# A fitted model's guesses

When Sn2TiSr2O8 (C2/m) (at 300 K) is calculated with ML-r²SCAN, the isotopically pure lattice thermal conductivity is 6.2 W/(m K).
When SnCaAs2O8 (C2/m) (at 300 K) is calculated with ML-r²SCAN, the isotopically pure lattice thermal conductivity is 4.4 W/(m K).
We ran ML-r²SCAN on In2MgBa2As4 (C2/m) (at 300 K) and found that its isotopically pure lattice thermal conductivity is 0.96 W/(m K).
We ran ML-r²SCAN+rVV10 on RhLaTeS6 (P-31c) and found that its mean lattice thermal conductivity with one isotope of each element at 300 K by the Boltzmann equation in r2SCAN is 3.3 W/(m K).
When Ge2TeS (Pmc21) is calculated with ML-r²SCAN+D4, the mean lattice thermal conductivity with one isotope of each element at 300 K by the Boltzmann equation in r2SCAN is 1.90 W/(m K).
We ran ML-r²SCAN on ThLi6K2Te6 (P-1) (at 300 K) and found that its isotopically pure lattice thermal conductivity is 0.99 W/(m K).
When K2S2Se (Cc) is calculated with ML-r²SCAN+rVV10, the mean lattice thermal conductivity with one isotope of each element at 300 K by the Boltzmann equation in r2SCAN is 0.77 W/(m K).
We ran ML-r²SCAN on BaLuGe4N7 (P63mc) (at 300 K) and found that its isotopically pure lattice thermal conductivity is 8.1 W/(m K).